Estimates, from a fitted model

For each compound: ML-estimated formation enthalpy [eV per atom]; ML-estimated Debye temperature [kelvin]
Rb3SbO4 is -1.8, 214
VNi2Ge is -0.33, 266
Bi4NbS8Cl is -0.56, 203
Ir0.5Sc2.5 is -0.50, 293
I6K2Se is -0.69, 113
IrCe is -0.8, 155
Ho5Sb3 is -1.1, 225
WN4 (F-43m) is 0.31, 327
copper(II) iodide is -0.23, 134
K4Ni7V6O24 is -2.0, 444
Cs3B0.94In0.06As2 (C2/c) is -0.49, 114
Sn7Sc3 is -0.53, 269
Mn2Si is -0.33, 554
RbBrO2Cl2 is -0.78, 143
NaSb(AsSe3)2 is -0.33, 167
Tl2O5 is -0.44, 225